Machine-learning estimates, not calculations

R-3m HgIn(10-14) on F-43m CdSe(100)
functional: surrogate r2SCAN+rVV10
remark: this method failed a lab check: work of separation
interface separation energy: 0.8 J m-2

Nb2GaC(0001) grown on BiO2(100)
functional: surrogate r2SCAN+rVV10
remark: this method failed a lab check: work of separation
interface separation energy: 5.2 J m-2

P4/nmm SrTiN2(001) on Pnma InSbS3(001)
functional: surrogate r2SCAN+rVV10
interface separation energy: 0.7 J m-2

ThN(100) grown on Cu2GeTe3(121)
functional: surrogate r2SCAN+rVV10
interface separation energy: 1.6 J m-2

PrCd(111) grown on AlF3(0001)
functional: surrogate r2SCAN+rVV10
remark: this method failed a lab check: work of separation
interface separation energy: 1.4 J m-2

NiB(110) grown on Bi2Ru2O7(100)
functional: surrogate r2SCAN+rVV10
interface separation energy: 1.8 J m-2

rhombohedral GeTe(11-20) grown on ScN(100)
functional: surrogate r2SCAN+rVV10
interface separation energy: 0.6 J m-2

Pnma TiB(001) on Pm-3m CsAu(100)
functional: surrogate r2SCAN+rVV10
remark: this method failed a lab check: work of separation
interface separation energy: 1.6 J m-2

P63/mmc Os(0001) on P21/m HfSe3(001)
functional: surrogate r2SCAN+rVV10
remark: this method failed a lab check: work of separation
interface separation energy: 1.4 J m-2

Cu3NbSe4(110) grown on CuBr(110)
functional: surrogate r2SCAN+rVV10
interface separation energy: 0.5 J m-2

SrMg(110) grown on FeAs2(010)
functional: surrogate r2SCAN+rVV10
remark: this method failed a lab check: work of separation
interface separation energy: 1.7 J m-2

TmAu(110) grown on AlB2(10-12)
functional: surrogate r2SCAN+rVV10
interface separation energy: 2.7 J m-2

RbSmS2(10-14) grown on ZnSnSb2(110)
functional: surrogate r2SCAN+rVV10
interface separation energy: 0.5 J m-2

Lu2O3(110) grown on Bi4Si3O12(110)
functional: surrogate r2SCAN+rVV10
interface separation energy: 1.7 J m-2

ZrSe3(001) grown on Rb2PtC2(10-10)
functional: surrogate r2SCAN+rVV10
interface separation energy: 0.4 J m-2

Ta5B6(010) grown on IrO2(100)
functional: surrogate r2SCAN+rVV10
interface separation energy: 4.1 J m-2